Estimates, from a fitted model

Table. ML-estimated band-gap energy [eV].
Te0.11Se0.89, 1.62
HgEr2S4, 1.95
Zn0.34S0.55Ga0.66P0.45, 2.40
Cu3Fe2S4, 0.58
Cs0.6K2.4Bi2Br9, 2.62
Zr0.33Ti0.67Se2, 0.18
SrSe3, 1.55
Li4TiP2S9, 1.91